Estimated by a model fitted to DFT

Compound & Functional & Remark & Work of separation [J/m²] \\
\hline
Ga(010) deposited on diamond-type C(111) & ML-predicted r²SCAN+rVV10 & this method failed its lab check & 1.09 \\
NbB(010)/Co$_2$AlSi$_2$(0001) interface & ML-predicted r²SCAN+rVV10 & - & 4.53 \\
SrGa$_4$(103)/La$_2$Pd$_2$O$_5$(100) interface & ML-predicted r²SCAN+rVV10 & this method failed a lab check: work of separation & 1.28 \\
Co$_2$MnSi(110)/Cs(110) interface & ML-predicted r²SCAN+rVV10 & - & 0.98 \\
InGaN$_2$(100) [wurtzite (11-20)]/RuSi(110) interface & ML-predicted r²SCAN+rVV10 & - & 2.71 \\
InP(111)A/Ac$_2$O$_3$(0001) interface & ML-predicted r²SCAN+rVV10 & - & 1.2 \\
P42/nmc ZrO2(100) on Fm-3m PbS(110) & ML-predicted r²SCAN+rVV10 & - & 0.74 \\
Pnma Co2Si(101) on Immm CsO(010) & ML-predicted r²SCAN+rVV10 & this method failed a lab check: work of separation & 1.04 \\
Ti$_2$GaC(0001)/WC(10$\bar{1}$1) interface & ML-predicted r²SCAN+rVV10 & - & 5 \\
MoGe$_2$(101)/NiGe(001) interface & ML-predicted r²SCAN+rVV10 & - & 3.2 \\
LaS(100)/BaSnO$_3$(100) interface & ML-predicted r²SCAN+rVV10 & this method failed a lab check: work of separation & 2.74 \\
rhombohedral InSe(0001)/CaS(100) interface & ML-predicted r²SCAN+rVV10 & - & 0.27 \\
LuIr$_2$(100)/Pt$_2$Si$_3$(10$\bar{1}$0) interface & ML-predicted r²SCAN+rVV10 & - & 3.54 \\
Ba$_4$As$_2$O(110)/SnO$_2$(110) interface & ML-predicted r²SCAN+rVV10 & - & 1.09 \\
Im-3m W(100) on I4/mmm SrGa4(101) & ML-predicted r²SCAN+rVV10 & - & 3.81 \\
YbIn(111)/cubic TaN(100) interface & ML-predicted r²SCAN+rVV10 & - & 1.76 \\
Au(111) deposited on VB(111) & ML-predicted r²SCAN+rVV10 & this method has passed no lab check, and failed one on pairs that react & 3.01 \\
ScNiBi(100)/Cu$_2$HgSiTe$_4$(001) interface & ML-predicted r²SCAN+rVV10 & - & 1.92 \\
CoSi(100)/LaBi(100) interface & ML-predicted r²SCAN+rVV10 & - & 1.69 \\
Cr$_3$C(011)/ScSi(111) interface & ML-predicted r²SCAN+rVV10 & - & 3.92 \\
Fm-3m Al(110) on C2/m MgV2O6(001) & ML-predicted r²SCAN+rVV10 & this method failed a lab check: work of separation & 1.11 \\
Ta$_2$Si(101)/Ta$_2$AlC(0001) interface & ML-predicted r²SCAN+rVV10 & - & 4.8 \\
Ce(001) deposited on SnO2-terminated BaSnO$_3$(001) & ML-predicted r²SCAN+rVV10 & this method failed a lab check: a work of adhesion's change between two substrates & 2.97 \\
Tl(0001) deposited on MoC(10$\bar{1}$0) & ML-predicted r²SCAN+rVV10 & this method has passed no lab check, and failed one on pairs that react & 1.56 \\
NbAs(001)/LaPt$_2$(100) interface & ML-predicted r²SCAN+rVV10 & - & 3.28 \\
TiW(110) [bcc (110)]/LaMg$_2$(100) interface & ML-predicted r²SCAN+rVV10 & - & 2.45 \\
Cu$_2$SnTe$_3$(010)/Bi$_2$O$_2$Te(103) interface & ML-predicted r²SCAN+rVV10 & this method failed a lab check: work of separation & 0.43 \\
PtP$_2$(110)/BaMgF$_4$(010) interface & ML-predicted r²SCAN+rVV10 & - & 0.48 \\
Re(10$\bar{1}$0)/Si$_3$Ge(210) [diamond structure (310)] interface & ML-predicted r²SCAN+rVV10 & this method failed a lab check: work of separation & 3.9 \\
Cmcm HfSi2(021) on R-3m SrSn2As2(0001) & ML-predicted r²SCAN+rVV10 & - & 0.89 \\
Pd(110)/trigonal La$_2$O$_3$(0001) interface & ML-predicted r²SCAN+rVV10 & this method failed a lab check: work of separation & 1.35 \\
FeSe$_2$(101)/cubic ZnS(100) interface & ML-predicted r²SCAN+rVV10 & - & 0.44 \\